Estimates for ideal, clean interfaces

With estimated r2SCAN+rVV10, we obtain for a Pm-3m BaSnO$_3$(110)/F-43m InP(100) junction a work of separation of 1.37 J/m^2.
Calculations on a Cmcm LaRh(010)/C2/m Ni$_3$Sn$_4$(100) junction with estimated r2SCAN+rVV10 yield a work of separation of 2.16 J/m^2.
With estimated r2SCAN+rVV10, we obtain for a P6$_3$/mmc Zn(0001)/Pnma Ca$_3$AsN(100) junction (remark: this method failed a lab check: work of separation) a work of separation of 1.29 J/m^2.
Calculations on a F-43m CdS(110)/Pmc2$_1$ ScAlN$_2$(010) [wurtzite (10-10)] junction with estimated r2SCAN+rVV10 yield a work of separation of 1.46 J/m^2.